Estimated by a model fitted to DFT

wurtzite GaN, C on N's site next to Mo on Ga's site by estimated HSE06 (remark: shallow levels aren't counted) → position of the +2/+1 level above the VBM 1.48 eV